ML-r2SCAN, quasi-harmonic to first order gives Hf6Ti2Si7Ge (space group I4mm, No. 107) a mean linear thermal expansion at 300 K by r2SCAN of 8 10⁻⁶/K.
ML-r2SCAN, quasi-harmonic to first order gives Nb3Cr3GeSi (space group Ia-3, No. 206) a mean linear thermal expansion at 300 K by r2SCAN of 7 10⁻⁶/K.
ML-r2SCAN, quasi-harmonic to first order gives W2FePd (space group P4/nmm) a mean linear thermal expansion at 300 K by r2SCAN of 7 10⁻⁶/K.
ML-r2SCAN, quasi-harmonic to first order gives Sc4AsPS2 (space group P2/m, No. 10) a mean linear thermal expansion at 300 K by r2SCAN of 11 10⁻⁶/K.